At the ML-r2SCAN+rVV10 with HSE06 band edges level, TaC(100)/1L-WSSe (S side down) (remark: this method failed a lab check) shows a Schottky barrier height for electrons of 0.19 eV. At the ML-r²SCAN level, a (11$\bar{2}$) slab of monoclinic Ca$_{2}$Sr$_{3}$Ge$_{2}$N$_{6}$ (C2/m, no. 12) shows an ionisation energy of 2.92 eV. According to ML-HSE06+D3, rhombohedral tellurium disulfide (TeS$_{2}$) (R$\bar{3}$m, no. 166) has an ε(0) of 119. At the ML-r²SCAN level, amorphous Si96Ge4 oxynitride with 16% N (remark: a learned potential made the glass) shows an ε$_{s}$ of 4.51. At the ML-r²SCAN level, rhombohedral V$_{2}$Hf$_{2}$C$_{3}$ (R$\bar{3}$m, no. 166) shows an incompressibility of 225 GPa. At the ML-r2SCAN with HSE06 band edges level, calcium-site lithium in orthorhombic dicalcium germanide (remark: further charges may be stable) shows a (+1/0) defect level above the top of the valence band of 0.01 eV. At the ML-r²SCAN level, In2Te4O11 (C2/c) shows a conduction-band effective mass of 1.74 m_0. At the ML-r²SCAN level, an YRh contact to H-terminated diamond(001) shows an interface energy per unit area of 1.37 J m-2.